Machine-learning estimates, not calculations

Ni3P(100)/Pt6Si5(001) by ML-predicted r2SCAN+rVV10 → ideal work of separation (W_sep) 3.22 J/m2
In2Ge2O7(010)/LiI(111) by ML-predicted r2SCAN+rVV10 → ideal work of separation (W_sep) 1.29 J/m2